Compound, Space group, System, Method, Remark, (+/0) CTL above the VBM [eV]
HZO, "P-1, no. 2", zirconium interstitial (Zr_i), ML-HSE06, further charges may be stable, 4.55
zinc(II) oxide, "P63mc, no. 186", substitutional thulium on the zinc site (TmZn), ML-r²SCAN with HSE06 band edges, further charges may be stable; 4f levels left out, 2.44